{"compound": "MnNiSiTi", "space_group": "F4̄3m, #216", "method": "ML-HSE06 hybrid DFT", "estimated bandgap [eV]": 0.00}
{"compound": "Bi₅Ca₁₀Pt₆Sc₄", "space_group": "Pma2, #28", "method": "ML-HSE06 hybrid DFT", "estimated bandgap [eV]": 0.00}
{"compound": "ordered Ba₁.₅Sr₁.₅BiSbF₇", "space_group": "P1, #1", "method": "ML-HSE06 hybrid DFT", "estimated bandgap [eV]": 1.24}
{"compound": "La₂STe₂", "space_group": "Cmc2₁, #36", "method": "ML-HSE06 hybrid DFT", "estimated bandgap [eV]": 1.49}
{"compound": "BaIr₂MgO₆", "space_group": "Cmcm, #63", "method": "ML-HSE06 hybrid DFT", "estimated bandgap [eV]": 0.65}
{"compound": "TiTa3N6", "space_group": "R3", "method": "ML-HSE06 hybrid DFT", "estimated bandgap [eV]": 0.00}
{"compound": "C₁₂H₁₀Cd₃N₃₆O₂", "space_group": "P1̄, #2", "method": "ML-HSE06 hybrid DFT", "estimated bandgap [eV]": 4.40}
{"compound": "CsNiPu2S4", "space_group": "Cmcm", "method": "ML-HSE06 hybrid DFT", "estimated bandgap [eV]": 0.00}
{"compound": "Cr₂MnO₆", "space_group": "P4₂/mnm, #136", "method": "ML-HSE06 hybrid DFT", "estimated bandgap [eV]": 0.00}
{"compound": "BGaPSr", "space_group": "Pm, #6", "method": "ML-HSE06 hybrid DFT", "estimated bandgap [eV]": 0.00}
{"compound": "B₂MoS₆", "space_group": "C2, #5", "method": "ML-HSE06 hybrid DFT", "estimated bandgap [eV]": 1.89}
{"compound": "Li₃N₆Zn₅", "space_group": "Cm, #8", "method": "ML-HSEsol", "estimated bandgap [eV]": 0.34}